Machine-learning estimates, not calculations

{"compound": "HoHg(110)/Ba2ZnO3(001)", "method": "estimated r2SCAN+rVV10", "remark": "this method failed a lab check: work of separation", "ideal work of separation [J m⁻²]": 1.66}
{"compound": "HoRh(111)/Ir3Si(110)", "method": "estimated r2SCAN+rVV10", "ideal work of separation [J m⁻²]": 4.43}
{"compound": "HfRu(110)/NbAs(001)", "method": "estimated r2SCAN+rVV10", "ideal work of separation [J m⁻²]": 4.26}
{"compound": "Pm-3n Nb3Sn(110) on P4/mmm TlAlF4(001)", "method": "estimated r2SCAN+rVV10", "remark": "this method failed a lab check: work of separation", "ideal work of separation [J m⁻²]": 1.11}
{"compound": "TiGa3(112)/PbSb2O6(10-12)", "method": "estimated r2SCAN+rVV10", "remark": "this method failed a lab check: work of separation", "ideal work of separation [J m⁻²]": 2.11}
{"compound": "Ti2GaC(0001)/TiIr3(111)", "method": "estimated r2SCAN+rVV10", "ideal work of separation [J m⁻²]": 5.69}
{"compound": "KInTe2(211)/CaPtO3(011)", "method": "estimated r2SCAN+rVV10", "ideal work of separation [J m⁻²]": 1.14}
{"compound": "HgI2(001)/Tl2PtCl6(100)", "method": "estimated r2SCAN+rVV10", "ideal work of separation [J m⁻²]": 0.15}
{"compound": "IrGe(001)/FeAs2(010)", "method": "estimated r2SCAN+rVV10", "remark": "this method failed a lab check: work of separation", "ideal work of separation [J m⁻²]": 1.92}
{"compound": "PdGe(011)/Yb(100)", "method": "estimated r2SCAN+rVV10", "ideal work of separation [J m⁻²]": 2.6}
{"compound": "SrHg(100)/NbGa3(112)", "method": "estimated r2SCAN+rVV10", "ideal work of separation [J m⁻²]": 1.82}
{"compound": "Cu(100)/NbTe2(10-1)", "method": "estimated r2SCAN+rVV10", "ideal work of separation [J m⁻²]": 1.18}
{"compound": "triclinic HfZrO4(101) [baddeleyite (-101)]/MgCN2(01-12)", "method": "estimated r2SCAN+rVV10", "ideal work of separation [J m⁻²]": 1.58}
{"compound": "Os(0001)/Y2C3(110)", "method": "estimated r2SCAN+rVV10", "ideal work of separation [J m⁻²]": 2.91}
{"compound": "ZrC(100)/Pd7Se2(10-1)", "method": "estimated r2SCAN+rVV10", "ideal work of separation [J m⁻²]": 2.66}
{"compound": "Ce(111)/V2C(111) interface", "method": "estimated r2SCAN+rVV10", "remark": "this method has passed no lab check, and failed one on pairs that react", "ideal work of separation [J m⁻²]": 3.27}
{"compound": "CuCl(110)/NaAlF4(010)", "method": "estimated r2SCAN+rVV10", "ideal work of separation [J m⁻²]": 0.23}
{"compound": "Al3Sc(111) on C(001) (diamond structure)", "method": "estimated r2SCAN+rVV10", "remark": "this method failed its lab check", "ideal work of separation [J m⁻²]": 2.88}
{"compound": "P63/mmc Ho(10-11) on Pm-3n Mo3Ga(111)", "method": "estimated r2SCAN+rVV10", "ideal work of separation [J m⁻²]": 3.79}
{"compound": "CsH(100)/RuTe2(100)", "method": "estimated r2SCAN+rVV10", "ideal work of separation [J m⁻²]": 0.35}
{"compound": "P-31m Ta2N(0001) on P63/mmc Nb4AlC3(0001)", "method": "estimated r2SCAN+rVV10", "ideal work of separation [J m⁻²]": 5.74}
{"compound": "Au(001)/PbWO4(001) interface", "method": "estimated r2SCAN+rVV10", "remark": "this method failed a lab check: a work of adhesion's change between two substrates", "ideal work of separation [J m⁻²]": 0.59}
{"compound": "TaC(100)/In2O3(100)", "method": "estimated r2SCAN+rVV10", "remark": "this method failed a lab check: work of separation", "ideal work of separation [J m⁻²]": 1.54}
{"compound": "ScSi(111)/Ru5Si3(010)", "method": "estimated r2SCAN+rVV10", "ideal work of separation [J m⁻²]": 3.68}
{"compound": "Cu15Si4(110)/PtAl(110)", "method": "estimated r2SCAN+rVV10", "ideal work of separation [J m⁻²]": 3.29}
{"compound": "Rh(100)/ZrB12(100)", "method": "estimated r2SCAN+rVV10", "ideal work of separation [J m⁻²]": 5.45}
{"compound": "P212121 As2O5(100) on Ima2 Ba2In2O5(100)", "method": "estimated r2SCAN+rVV10", "ideal work of separation [J m⁻²]": 2.74}
{"compound": "Au(001)/B-terminated ZrB2(0001) interface", "method": "estimated r2SCAN+rVV10", "remark": "this method has passed no lab check, and failed one on pairs that react", "ideal work of separation [J m⁻²]": 3.06}
{"compound": "Zn(0001)/Li2CeP2(0001)", "method": "estimated r2SCAN+rVV10", "remark": "this method failed a lab check: work of separation", "ideal work of separation [J m⁻²]": 0.85}
{"compound": "Cs(100)/Cr3Si(100)", "method": "estimated r2SCAN+rVV10", "ideal work of separation [J m⁻²]": 0.78}
{"compound": "BiSe2(100)/K2MgH4(001)", "method": "estimated r2SCAN+rVV10", "ideal work of separation [J m⁻²]": 0.35}
{"compound": "Bi2Ir2O7(110)/NiMnSb(110)", "method": "estimated r2SCAN+rVV10", "ideal work of separation [J m⁻²]": 2.92}